Predictions of a model fitted to DFT for real and hypothetical materials

- Rh2Sn deposited on Ge (111): ML-r²SCAN with HSE06 band edges (remark: this method failed a lab check) electron barrier 0.68 eV
- Li4Ga7Cu4BiS16 (Cmce): ML-r²SCAN electronic permittivity by r2SCAN 6.48
- Mg3Ag2Te4 (C2/m, monoclinic): ML-r²SCAN and r²SCAN+rVV10 static dielectric constant 16.4
- a-In-Sn-Ge-O (cation ratio In:Sn:Ge = 48:29:23): ML-r²SCAN+rVV10 (remark: a learned potential made the glass) formation energy -1.76 eV/atom
- Ca2N contact to monolayer SnO: ML-r²SCAN+rVV10 with HSE06 band edges (remark: this method failed a lab check) electron barrier 1.60 eV
- BiGa2O4(OH) (P31, trigonal): ML-HSE06 electronic permittivity 4.14
- LaTiO2N (I212121, orthorhombic): ML-r²SCAN static dielectric constant 101
- β-Al0.25In0.5Ga1.25O3–β-Ga1.25Al0.75O3 heterointerface, (−201) orientation, at the in-plane lattice constant of β-Ga2O3: an ML model of a dielectric-dependent hybrid + spin-orbit coupling (remark: this method failed a lab check) electron barrier from the first layer into the second 0.63 eV